Estimates for ideal, clean interfaces

At the ML-estimated r2SCAN+rVV10 level, Nb$_5$Si$_3$(101) grown on Hf$_3$AlN(001) shows a work of interfacial separation of 3.97 J/m².
According to ML-estimated r2SCAN+rVV10, RuO$_2$(110) grown on cubic NbN(100) has a work of interfacial separation of 2.52 J/m².